Output of a DFT surrogate for materials that may not exist (not first-principles results):

When Zn3TeS2 in Cc is calculated with ML-r2SCAN, the zero point energy is 33.6 meV/atom.

We ran ML-r2SCAN+rVV10 on Hf<sub>4</sub>V<sub>3</sub>GeTe<sub>16</sub> in Pmn2<sub>1</sub>, No. 31 and found that its zero point energy is 22.5 meV/atom.

When Na2ZnO2 in Ibam is calculated with ML-r2SCAN, the zero point energy is 48.1 meV/atom.

We ran ML-r2SCAN+rVV10 on In<sub>6</sub>S<sub>7</sub> in P2<sub>1</sub>/m, No. 11 and found that its zero point energy is 30.8 meV/atom.

We ran ML-r2SCAN on Li<sub>3</sub>LaGdYO<sub>6</sub> in P4/nmm, No. 129 and found that its zero point energy is 59.6 meV/atom.

When Ag<sub>2</sub>ScGaTe<sub>4</sub> in Fddd, No. 70 is calculated with ML-r2SCAN+rVV10, the zero point energy is 20.7 meV/atom.

When CoMnIO<sub>6</sub> in P-31c, No. 163 is calculated with ML-r2SCAN+U, the zero point energy is 73.9 meV/atom.

We ran ML-r2SCAN+U on ZnCo<sub>3</sub>O<sub>7</sub> in R-3, No. 148 and found that its zero point energy is 80 meV/atom.

We ran ML-r2SCAN on HfAuGa in F-43m, No. 216 and found that its zero point energy is 25.6 meV/atom.

We ran ML-r2SCAN on Ra<sub>2</sub>SrAl<sub>3</sub>H<sub>15</sub> in P-1, No. 2 and found that its zero point energy is 144 meV/atom.

We ran ML-r2SCAN+rVV10 on AlTe in Immm, No. 71 and found that its zero point energy is 33.6 meV/atom.

We ran ML-r2SCAN+rVV10 on CuMg<sub>2</sub>GaTe<sub>4</sub> in I-42m, No. 121 and found that its zero point energy is 27.3 meV/atom.

We ran ML-r2SCAN on tetragonal Cs6CrSiO8 in I4_1/amd, tetragonal and found that its zero point energy is 52.1 meV/atom.

We ran ML-r2SCAN on La<sub>10</sub>Nb<sub>3</sub>Al<sub>6</sub>C<sub>10</sub> in P2<sub>1</sub>/c, No. 14 and found that its zero point energy is 49.3 meV/atom.

When Hf<sub>2</sub>N<sub>2</sub>O in P6<sub>3</sub>/mmc, No. 194 is calculated with ML-r2SCAN, the zero point energy is 69.6 meV/atom.

We ran ML-r2SCAN on CuMgSiO4 in Pnma and found that its zero point energy is 83 meV/atom.